Crystal, Symmetry, Functional, Effective mass of electrons [m0]
BiGaAl2Se6, "C2/c, no. 15", ML-r²SCAN+rVV10, 0.68
Fr6Mg3S2F28, I4/mmm, ML-r²SCAN, 12.6
KSc(SeO4)2, C2/m, ML-r²SCAN, 1.16
H30C29S5N8, P-1, ML-r²SCAN+rVV10, 8.0
KSbSO6, "P312, no. 149", ML-r²SCAN, 0.68
K3Zn(CO3)(PO4), "P21, no. 4", ML-r²SCAN, 0.59
Ba(PF6)2, P-4m2, ML-r²SCAN+rVV10, 0.70
LaSnF7, "P21, no. 4", ML-r²SCAN, 0.92
CsSO2F, "P21/m, no. 11", ML-r²SCAN, 2.8
Rb2YGdO4, "P-3m1, no. 164", ML-r²SCAN, 0.69
Ca9H6I2Br3N5, R-3m, ML-r²SCAN+rVV10, 0.94
C22H16Cd2F6O8, "Cm, no. 8", ML-r²SCAN+rVV10, 6.3
NaMo2SbO8, "C2/c, no. 15", ML-r²SCAN, 3.5
Sr6B4Te4O23, "C2/c, no. 15", ML-r²SCAN, 1.14
KTlMnO4, "P-1, no. 2", ML-r²SCAN+rVV10, 1.41
Pu2(CN2)3, "C2/m, no. 12", ML-r²SCAN, 6.5
AgZrSbO5, "C2/c, no. 15", ML-r²SCAN, 0.42
As4Te3S3, "Cm, no. 8", ML-r²SCAN+rVV10, 0.218
YAsO3, C2, ML-r²SCAN, 1.41
Fr4CdAs2, "R-3m, no. 166", ML-r²SCAN+rVV10, 0.202
Nd2MoO6, "C2/c, no. 15", ML-r²SCAN, 7.9
C5H9Cl2Si3, "P21/c, no. 14", ML-r²SCAN+rVV10, 1.09
Rb6Hf3Br8Cl4F6, "P-1, no. 2", ML-r²SCAN+rVV10, 6.7
CsNa4CuAs2, "P63/mmc, no. 194", ML-r²SCAN+rVV10, 0.207
BaInNbO5, P21/c, ML-r²SCAN, 0.73
In2SrTiF8, "P-1, no. 2", ML-r²SCAN+U+rVV10, 8.9
TlSbP2S7, "C2, no. 5", ML-r²SCAN+rVV10, 1.10
SrRhSeO6, "P-31c, no. 163", ML-r²SCAN, 10.9
RbVH2Cl8, P-1, ML-r²SCAN+rVV10, 5.1
NaTiVO5, "C2/c, no. 15", ML-r²SCAN+rVV10, 1.20
Au2S3, "Cmc21, no. 36", ML-r²SCAN+rVV10, 0.48
PdPo7O16, "P1, no. 1", ML-r²SCAN, 2.77